MgIrGe (Pnma)
functional: ML-r2SCAN
G: 48.6 GPa

MoUScCoBa$_{4}$O$_{12}$ (Pmmn)
functional: ML-r²SCAN+U+rVV10
G: 72 GPa

CuIn$_{2}$Y$_{2}$BaAs$_{2}$ (I4mm)
functional: ML-PBEsol
G: 32.2 GPa

Ti2MnIn2FeIr2 (P4/mmm)
functional: ML-r2SCAN
G: 62 GPa

Li$_{5}$CsS$_{3}$ (Imm2)
functional: ML-r²SCAN+rVV10
G: 22.8 GPa

SnTi$_{2}$N (P4/nmm)
functional: ML-r2SCAN
G: 48.9 GPa

Ca3In4B2O12 (P-1)
functional: ML-r²SCAN+U+rVV10
G: 56 GPa

AgLi$_{2}$As (Pnma)
functional: ML-r2SCAN
G: 27.0 GPa

Sn$_{2}$Mg$_{7}$Na$_{2}$As$_{8}$ (C2/m)
functional: ML-r²SCAN+rVV10
G: 20.3 GPa

Tc$_{2}$Zr$_{3}$Mg (P4/mmm)
functional: ML-r2SCAN
G: 57 GPa

Sc$_{9}$Ca$_{17}$Li$_{9}$KSi$_{18}$ (Pmm2)
functional: ML-r²SCAN+rVV10
G: 35.0 GPa

In$_{3}$Tl$_{2}$Cs$_{15}$Se$_{15}$ (P2$_{1}$)
functional: ML-r²SCAN+rVV10
G: 6.6 GPa